At the ML-r2SCAN+rVV10 level, the (11-1) surface of Na4UO5 in P-1 shows an ionization potential of 4.52 eV.
According to ML-DFT-r2SCAN, Al₄SnC₄(1 0 1) in Pnnm, No. 58 has an ionization potential of 4.26 eV.
According to ML-DFT-r2SCAN, Sr₄VO₆(011̄2) in R3̄c, No. 167 has an ionization potential of 1.73 eV.
According to ML-r2SCAN+rVV10, Sn₅PoSe₄(1 1 0) in I4mm, No. 107 has an ionization potential of 4.41 eV.
According to ML-DFT-r2SCAN, Ba₂Lu₂O₂S₃(0 1 0) in C2/m, No. 12 has an ionization potential of 4.56 eV.
At the ML-r2SCAN+rVV10 level, HfW₂O₂Se₄(101̄0) in P3̄m1, No. 164 shows an ionization potential of 5.01 eV.
According to ML-r2SCAN+rVV10, AgTeO₃(1 0 1) in P1̄, No. 2 has an ionization potential of 5.94 eV.
According to ML-DFT-r2SCAN, Ge₃As₄(1 0 0) in P4̄3m, No. 215 has an ionization potential of 5.06 eV.
According to ML-DFT-r2SCAN, Rb₄NaLi₃O₄(0 0 1) in Cm, No. 8 has an ionization potential of 1.63 eV.
According to ML-DFT-r2SCAN, CdSe(112̄0) in P6₃mc, No. 186 has an ionization potential of 6.01 eV.
According to ML-r2SCAN+rVV10, CuLiMgSiTe₄(0 1 0) in Pc, No. 7 has an ionization potential of 5.26 eV.
At the ML-DFT-r2SCAN level, CuMgLi₂AlO₅(112̄0) in R3m, No. 160 shows an ionization potential of 5.28 eV.
At the ML-DFT-r2SCAN level, ZnYSnN₃(1 0 1) in Pnnm, No. 58 shows an ionization potential of 4.41 eV.
At the ML-DFT-r2SCAN level, TiAs₂O₇(1 0 0) in Pa3̄, No. 205 shows an ionization potential of 8.99 eV.
At the ML-r2SCAN+rVV10 level, Rb₃TaTe₂Se₂(1 1 0) in Fmm2, No. 42 shows an ionization potential of 4.57 eV.
According to ML-r2SCAN+rVV10, Be₂ScPN₄(0 1 0) in Pmn2₁, No. 31 has an ionization potential of 5.57 eV.